Rough figures, taken from calculations and perturbed at random

wurtzite ZnO, vacancy-mediated Si diffusion on the Zn sublattice, neutral; approximate r2SCAN; (0 0 1) in-plane migration barrier: 2.18 eV
diamond-cubic Ge, Fe interstitial migration, +1 charge state, unpaired electrons: 3; approximate r2SCAN (remark: The search reached its limit of time before it had tried every likely hop, so a lower path is likelier than usual); migration barrier in all three dimensions: 0.06 eV
diamond-cubic Si, La interstitial migration, +3 charge state; approximate HSE06 (remark: At the highest saddle the closed shell isn't the lowest electronic state; If the spin changes on the way, to 2 unpaired electrons, the barrier in r2SCAN could be as low as 0.94 eV; If the spin changes on the way, to 2 unpaired electrons, the barrier in HSE06 could be as low as 1.17 eV); migration barrier in all three dimensions: 1.12 eV
Y3Al5O12 in Ia-3d, As migration by the interstitial mechanism, garnet, charge -1; approximate HSE06 (remark: In r2SCAN a form with the displaced host atom further from the guest, or the host further rearranged, lies up to 0.4 eV below the lowest compact form; The lowest form's or the saddle's largest moves, in the smaller cell and then in HSE06, add up to over 0.8 Å, so HSE06's value is less sure); migration barrier in all three dimensions: 1 eV
Nb in Im-3m, B migration by the interstitial mechanism, bcc; approximate r2SCAN; migration barrier in all three dimensions: 0.95 eV
bcc W, vacancy-mediated Pd diffusion on the W sublattice; approximate r2SCAN; migration barrier in all three dimensions: 1.92 eV
C in Fd-3m, Se migration by the vacancy mechanism, diamond-cubic, on C's site, paired with a vacancy of C, charge 0; approximate HSE06 (remark: r2SCAN's barrier changed by +0.40 eV from the smaller supercell to the larger, so it may not be converged in the cell's size; The program warned of excitonic_instability at the lowest form or on the highest hop, so an electronic state may not be the lowest; At the highest saddle the closed shell isn't the lowest electronic state); migration barrier in all three dimensions: 9.02 eV
tetragonal SnO, vacancy-mediated Cl diffusion on the O sublattice, +1 charge state; approximate HSE06; (0 0 1) in-plane migration barrier: 1.57 eV
wurtzite GaN, Pd interstitial migration, neutral; approximate HSE06; (0 0 1) in-plane migration barrier: 0.65 eV
monoclinic ZrO2, Be interstitial migration, +2 charge state; approximate HSE06; energy barrier for migration along [0 0 1]: 0.28 eV
SiO2 in P3221, Ga migration by the interstitial mechanism, α-quartz, charge +1; approximate r2SCAN; energy barrier for migration along [0 0 1]: 0.51 eV
anatase TiO2, Mo interstitial migration, +6 charge state; approximate r2SCAN; migration barrier in all three dimensions: 2.15 eV
3C-SiC, vacancy-mediated O diffusion on the Si sublattice, neutral, unpaired electrons: 2; approximate r2SCAN (remark: The search reached its limit of time before it had tried every likely hop, so a lower path is likelier than usual; In r2SCAN the search met a form with two or more host atoms on other elements' sites, 4.7 eV under the path's top; The r2SCAN search in 128 sites also met a path whose top is at only about 6.1 eV; If the spin changes on the way, to 0 unpaired electrons, the barrier in r2SCAN could be as low as 4.90 eV, or lower if opposite spins part; If the spin changes on the way, to 0 unpaired electrons, the barrier in HSE06 could be as low as 5.23 eV, or lower if opposite spins part; In r2SCAN, in the smaller cell, this record's own spin lies at only 5.03 eV at the highest saddle of the path with 0 unpaired electrons); migration barrier in all three dimensions: 7.03 eV
hexagonal La2O3, Ru interstitial migration, +2 charge state; approximate r2SCAN (remark: If the spin changes on the way, to 2 unpaired electrons, the barrier in r2SCAN could be as low as 2.71 eV; If the spin changes on the way, to 2 unpaired electrons, the barrier in HSE06 could be as low as 2.69 eV); (0 0 1) in-plane migration barrier: 3.04 eV
rutile SnO2, vacancy-mediated In diffusion on the Sn sublattice, -5 charge state; approximate r2SCAN (remark: r2SCAN's barrier changed by -0.46 eV from the smaller supercell to the larger, so it may not be converged in the cell's size; The guest and the vacancy have formal charges of one sign, so they may repel, and be kept together only by the definition); migration barrier in all three dimensions: 2.18 eV
zinc-blende GaAs, Br interstitial migration, -1 charge state; approximate r2SCAN; migration barrier in all three dimensions: 0.59 eV